# Learned estimates of DFT results for real and hypothetical materials (not first-principles results)

Within ML-r2SCAN with HSE06 band edges, interstitial H in Sr3W2O9 (C2/c) (in the growth that favours it most) (remark: further charges may be stable) is found to have a defect formation enthalpy with the Fermi energy at midgap of -0.14 eV.

Ca3Cu2Si4Se9O4 (P21/c) was studied in ML-r2SCAN+U and HSE06, where its ion-clamped dielectric constant equals 4.90.

CoTaSi$_{2}$ (P2$_{1}$, No. 4) was studied in ML-r²SCAN, where its G-modulus equals 128 GPa.

A neutral tungsten vacancy defect (VW) in Rh$_{3}$WSi$_{2}$ (P4/mmm, No. 123) (under tungsten-rich conditions) was studied in ML-r²SCAN, where its formation energy E$_{f}$ equals 1.48 eV.